Estimates for ideal, clean interfaces

surrogate r²SCAN+rVV10 gives the K(100)/W2B(101) interface a work per unit area to separate the interface into two free surfaces of 1.1 J/m^2.
surrogate r²SCAN+rVV10 predicts that Zn(0001) on NbSi2(11−21) (C40 structure) (remark: this method has passed no lab check, and failed one on pairs that react) has a reversible work per unit area to separate the interface into two free surfaces of 2.24 J/m^2.
surrogate r²SCAN+rVV10 predicts that the Zr2Ni(110)/AlGaN2(010) [wurtzite (10-10)] interface (remark: this method failed a lab check: work of separation) has a work per unit area to separate the interface into two free surfaces of 3.17 J/m^2.
surrogate r²SCAN+rVV10 gives the Sr2Nb5O9(001)/TbAs(100) interface a work per unit area to separate the interface into two free surfaces of 1.83 J/m^2.
surrogate r²SCAN+rVV10 predicts that the ScSb(100)/Ca2Si(011) interface (remark: this method failed a lab check: work of separation) has a work per unit area to separate the interface into two free surfaces of 0.93 J/m^2.
surrogate r²SCAN+rVV10 predicts that the V3Sb(100)/BAs(100) interface (remark: this method failed a lab check: work of separation) has a work per unit area to separate the interface into two free surfaces of 3.67 J/m^2.
surrogate r²SCAN+rVV10 predicts that Fm-3m ThN(111) on Im-3m Cs(110) has a work per unit area to separate the interface into two free surfaces of 0.8 J/m^2.
surrogate r²SCAN+rVV10 gives the HfGe2(010)/Bi2GeO5(110) interface (remark: this method failed a lab check: work of separation) a work per unit area to separate the interface into two free surfaces of 1.97 J/m^2.
surrogate r²SCAN+rVV10 gives Mo(110) on CoO-ended PtCoO2(01−11) (delafossite structure) (remark: this method has passed no lab check, and failed one on pairs that react) a reversible work per unit area to separate the interface into two free surfaces of 3.66 J/m^2.
surrogate r²SCAN+rVV10 predicts that the CaF2(110)/KErS2(0001) interface has a work per unit area to separate the interface into two free surfaces of 0.25 J/m^2.
surrogate r²SCAN+rVV10 gives the GaAs(110)/MgAl2O4(100) interface a work per unit area to separate the interface into two free surfaces of 1.87 J/m^2.
surrogate r²SCAN+rVV10 gives P63mc CdS(0001)B on R3m MoS2(0001) a work per unit area to separate the interface into two free surfaces of 0.36 J/m^2.
surrogate r²SCAN+rVV10 predicts that the SrSn2As2(0001)/PtSe2(0001) interface has a work per unit area to separate the interface into two free surfaces of 0.37 J/m^2.
surrogate r²SCAN+rVV10 predicts that Fm-3m Cu(111) on Cmmm CdUO4(010) (remark: this method failed a lab check: work of separation) has a work per unit area to separate the interface into two free surfaces of 1.15 J/m^2.
surrogate r²SCAN+rVV10 predicts that the HoMg(110)/Mo2N(100) interface has a work per unit area to separate the interface into two free surfaces of 2.91 J/m^2.
surrogate r²SCAN+rVV10 gives the BaBiO3(010)/KHoS2(10-14) interface a work per unit area to separate the interface into two free surfaces of 0.99 J/m^2.
surrogate r²SCAN+rVV10 predicts that the BiOF(001)/CaMoO4(001) interface has a work per unit area to separate the interface into two free surfaces of 0.74 J/m^2.
surrogate r²SCAN+rVV10 predicts that the ZrTe3(10-1)/BaO2(001) interface (remark: this method failed a lab check: work of separation) has a work per unit area to separate the interface into two free surfaces of 0.4 J/m^2.
surrogate r²SCAN+rVV10 predicts that the TiSi2(001) (Cmcm)/CrB4(100) interface has a work per unit area to separate the interface into two free surfaces of 3.91 J/m^2.
surrogate r²SCAN+rVV10 gives the Sc2C(01-11)/cubic LaAlO3(110) interface (remark: this method failed a lab check: work of separation) a work per unit area to separate the interface into two free surfaces of 1.82 J/m^2.
surrogate r²SCAN+rVV10 gives the Pd4Se(001)/cubic SrZrO3(100) interface (remark: this method failed a lab check: work of separation) a work per unit area to separate the interface into two free surfaces of 1.44 J/m^2.
surrogate r²SCAN+rVV10 gives the Tc(10-10)/MnSb(10-11) interface a work per unit area to separate the interface into two free surfaces of 3.34 J/m^2.
surrogate r²SCAN+rVV10 predicts that Pm-3m MgAg(100) on Fm-3m ZrN(100) has a work per unit area to separate the interface into two free surfaces of 2.16 J/m^2.
surrogate r²SCAN+rVV10 gives the Al(111)/BaHI(001) interface (remark: this method failed a lab check: work of separation) a work per unit area to separate the interface into two free surfaces of 0.27 J/m^2.
surrogate r²SCAN+rVV10 gives the Ti3Al(10-10)/PdCoO2(01-15) interface a work per unit area to separate the interface into two free surfaces of 5.23 J/m^2.
surrogate r²SCAN+rVV10 predicts that the LaSn3(111)/CaAgP(0001) interface (remark: this method failed a lab check: work of separation) has a work per unit area to separate the interface into two free surfaces of 0.85 J/m^2.
surrogate r²SCAN+rVV10 predicts that the YH2(111)/CuAlS2(101) interface (remark: this method failed a lab check: work of separation) has a work per unit area to separate the interface into two free surfaces of 1.19 J/m^2.
surrogate r²SCAN+rVV10 gives Fm-3m PbF2(110) on Ima2 Sr2In2O5(100) a work per unit area to separate the interface into two free surfaces of 1.7 J/m^2.
surrogate r²SCAN+rVV10 predicts that the In(101)/BaAgP(11-20) interface (remark: this method failed a lab check: work of separation) has a work per unit area to separate the interface into two free surfaces of 1.08 J/m^2.
surrogate r²SCAN+rVV10 gives the PbZrO3(011)/Bi2O2Te(112) interface a work per unit area to separate the interface into two free surfaces of 0.69 J/m^2.
surrogate r²SCAN+rVV10 predicts that Pb(001) deposited on SrSnO3(001) (orthorhombic perovskite structure) (remark: this method failed a lab check: a work of adhesion's change between two substrates) has a reversible work per unit area to separate the interface into two free surfaces of 0.81 J/m^2.
surrogate r²SCAN+rVV10 predicts that the CsPbCl3(100)/CaPtO3(011) interface has a work per unit area to separate the interface into two free surfaces of 1.08 J/m^2.